Neural-network predictions for known or invented materials

Crystal	Theory	Remark	Result
amorphous S-As (22 at.% As, balance S)	ML-r2SCAN+D3	a learned potential made the glass	predicted band gap excluding tail states 2.21 eV
amorphous Ge18Si4Te78	ML-HSE	a learned potential made the glass	predicted band gap excluding tail states 1.28 eV
amorphous S-Ge (49 at.% Ge, balance S)	ML-r2SCAN+D3	a learned potential made the glass	predicted band gap excluding tail states 1.73 eV
amorphous SiLaSrON (22.5 at.% Si, 15.1 at.% La, 3.3 at.% Sr, 35.5 at.% O and 23.6 at.% N)	ML-r²SCAN	a learned potential made the glass	predicted Eg including tail states 3.10 eV
amorphous Si59La31Sc10 oxide	ML-HSE	a learned potential made the glass	predicted Eg including tail states 5.79 eV
amorphous Si73Al15Ti10Mg2 oxide	ML-HSE	a learned potential made the glass	predicted Eg including tail states 4.69 eV
amorphous SiZnTiON (28.6 at.% Si, 10.1 at.% Zn, 1.6 at.% Ti, 38.2 at.% O and 21.5 at.% N)	ML-HSE	a learned potential made the glass	predicted Eg including tail states 3.56 eV
amorphous LaSiYTiON (17.1 at.% La, 11.4 at.% Si, 9.4 at.% Y, 2.9 at.% Ti, 40.8 at.% O and 18.3 at.% N)	ML-r²SCAN	a learned potential made the glass	predicted Eg including tail states 2.82 eV
amorphous lanthanum silicon titanium oxide (La0.7Si0.24Ti0.06O1.65)	ML-HSE	a learned potential made the glass	predicted Eg including tail states 5.11 eV
amorphous SiAlLaON (20.2 at.% Si, 17.5 at.% Al, 1.2 at.% La, 46.4 at.% O and 14.7 at.% N)	ML-r²SCAN	a learned potential made the glass	predicted Eg including tail states 3.45 eV
amorphous silicon aluminum barium magnesium oxide (Si0.52Al0.24Ba0.16Mg0.08O1.64)	ML-HSE	a learned potential made the glass	predicted Eg including tail states 5.47 eV
amorphous SiLaTaON (26.8 at.% Si, 5.2 at.% La, 2.4 at.% Ta, 62.4 at.% O and 3.3 at.% N)	ML-HSE	a learned potential made the glass	predicted Eg including tail states 4.94 eV
amorphous Si83La11Ti6 oxynitride with 20% N	ML-HSE	a learned potential made the glass	predicted Eg including tail states 3.77 eV
amorphous silicon yttrium aluminum oxide (Si0.54Y0.28Al0.18O1.77)	ML-r²SCAN	a learned potential made the glass	predicted Eg including tail states 4.67 eV
amorphous SiSrTaON (18.5 at.% Si, 15.8 at.% Sr, 4.2 at.% Ta, 57.1 at.% O and 4.3 at.% N)	ML-HSE	a learned potential made the glass	predicted Eg including tail states 4.75 eV
amorphous Ge38Ga5Se29Te28	ML-HSE	a learned potential made the glass	predicted band gap excluding tail states 1.55 eV
amorphous SiMgScON (26.2 at.% Si, 10.7 at.% Mg, 4.1 at.% Sc, 38.3 at.% O and 20.6 at.% N)	ML-r²SCAN	a learned potential made the glass	predicted Eg including tail states 3.19 eV
amorphous S-Si-Ge (12 at.% Si and 10 at.% Ge, balance S)	ML-HSE	a learned potential made the glass	predicted band gap excluding tail states 3.32 eV
amorphous As47Y37Sc16 oxide	ML-r²SCAN	a learned potential made the glass	predicted Eg including tail states 3.83 eV
amorphous Si-S-Ga-Se (31 at.% S, 21 at.% Ga and 17 at.% Se, balance Si)	ML-r2SCAN+D3	a learned potential made the glass	predicted band gap excluding tail states 1.94 eV
amorphous magnesium aluminum silicon tantalum oxide (Mg0.62Al0.22Si0.09Ta0.07O1.305)	ML-HSE	a learned potential made the glass	predicted Eg including tail states 4.94 eV
amorphous TiGeON (19.9 at.% Ti, 17.6 at.% Ge, 37.5 at.% O and 25 at.% N)	ML-r²SCAN	a learned potential made the glass	predicted Eg including tail states 2.08 eV
amorphous SiTaON (19.3 at.% Si, 13.4 at.% Ta, 57.9 at.% O and 9.4 at.% N)	ML-r²SCAN	a learned potential made the glass	predicted Eg including tail states 2.88 eV
amorphous Si6Ga9Sb10Se75	ML-HSE	a learned potential made the glass	predicted band gap excluding tail states 1.84 eV
amorphous silicon magnesium strontium oxide (Si0.44Mg0.37Sr0.19O1.44)	ML-r²SCAN	a learned potential made the glass	predicted Eg including tail states 4.26 eV
amorphous Sb10Ge7Te77Se6	ML-HSE	a learned potential made the glass	predicted band gap excluding tail states 1.18 eV
amorphous Ge-S-Ga-Al (26 at.% S, 18 at.% Ga and 10 at.% Al, balance Ge)	ML-HSE	a learned potential made the glass	predicted band gap excluding tail states 1.96 eV
amorphous Ti53As24Mg23 oxide	ML-r²SCAN	a learned potential made the glass	predicted Eg including tail states 2.97 eV
amorphous S-Te-Ge (21 at.% Te and 10 at.% Ge, balance S)	ML-HSE	a learned potential made the glass	predicted band gap excluding tail states 2.23 eV
amorphous Si76Pd13Y11 oxide	ML-r²SCAN	a learned potential made the glass	predicted Eg including tail states 3.40 eV
amorphous Sb-Ge (46 at.% Ge, balance Sb)	ML-r2SCAN+D3	a learned potential made the glass	predicted band gap excluding tail states 1.08 eV
amorphous Ga28Ge32Si13S23Se4	ML-r2SCAN+D3	a learned potential made the glass	predicted band gap excluding tail states 1.59 eV